glassy ZrSiP (atomic ratio Zr:Si:P = 71:14:15) by ML-DFT-r2SCAN (remark: a learned potential made the glass) → mass density (ρ) 6.03 g/cm3
Ba2Sn3O8 (R-3m) by ML-DFT-r2SCAN (remark: without LO-TO splitting) → highest optical phonon frequency at Γ 608 cm-1
Cmcm V2B3(010) deposited on F-43m AlAs(100) by ML-r2SCAN+rVV10 with HSE06 band edges (remark: this method failed a lab check) → n-type SBH 1.06 eV
R-3 MgTiO3(01-12)/Fm-3m ZrN(100) interface by ML-r2SCAN+rVV10 (remark: this method failed a lab check) → work per unit area to separate the interface into two free surfaces 1.88 J/m2
Ti (P63/mmc), dilute Ru dopant by ML-DFT-r2SCAN → ΔH_sol (elemental solute reference) -0.23 eV
amorphous 56.2Al<sub>2</sub>O<sub>3</sub>-34.4SiO<sub>2</sub>-9.4HfO<sub>2</sub> (mol%) by ML-r2SCAN+rVV10 (remark: a learned potential made the glass) → mass density (ρ) 3.43 g/cm3
Sc3Au8Al3 (Immm) by ML-DFT-r2SCAN → estimated energy band gap 0.00 eV
Pt2CuSn4(11-26) surface (R-3m) by ML-DFT-r2SCAN → surface formation energy 0.87 J/m2